Rough figures, taken from calculations and perturbed at random

## monoclinic hafnium oxide, In_Hf–Cuᵢ pair
approximate DFT-HSE06 results
binding energy (positive if they attract) (between neutral defects): 4.98 eV

## zinc-blende GeSi, C_Si–Oᵢ pair, an ordered alloy
approximate DFT-HSE06 results
remark: C_Si–O_i(0) can rearrange into a lower defect; C_Si(0) can rearrange into a lower defect
binding energy (positive if they attract) (C_Si(0) + O_i(0) → C_Si–O_i(0)): 0.8 eV

## HZO (HfZrO₄) (Pc), W_Hf–V_Hf pair, an ordered alloy
approximate DFT-HSE06 results
remark: W_Hf–v_Hf(-4) may not be converged; W_Hf–v_Hf can rearrange into a lower defect; v_Hf can rearrange into a lower defect; a level of W_Hf–v_Hf may be missing
binding energy (positive if they attract) (W_Hf(0) + v_Hf(-4) → W_Hf–v_Hf(-4)): 0.17 eV

## beta-gallium oxide, F_O–Oᵢ pair
approximate DFT-HSE06 results
remark: the host may rearrange around F_O–O_i(+1)
binding energy (positive if they attract) (F_O(+1) + O_i(0) → F_O–O_i(+1)): 0.08 eV

## indium phosphide (InP), Sn_In–V_In pair
approximate DFT-HSE06 results
remark: Sn_In–v_In(0) can rearrange into a lower defect; Sn_In–v_In can rearrange into a lower defect; v_In can rearrange into a lower defect
binding energy (positive if they attract) (Sn_In(+1) + v_In(-1) → Sn_In–v_In(0)): 0.36 eV

## alpha-quartz SiO2 (P3221), Ga on Si's site next to Ge on Si's site
approximate DFT-HSE06 results
binding energy (positive if they attract) (Ga_Si(-1) + Ge_Si(0) → Ga_Si–Ge_Si(-1)): 0.43 eV

## silicon (Si), Sn_Si–Cᵢ pair
approximate DFT-HSE06 results
binding energy (positive if they attract) (Sn_Si(0) + C_i(0) → Sn_Si–C_i(0)): 0.1 eV

## 2H-tungsten disulfide, Mo_W–O_S pair
approximate DFT-HSE06 results
binding energy (positive if they attract) (Fermi level at the conduction band's bottom): -0.1 eV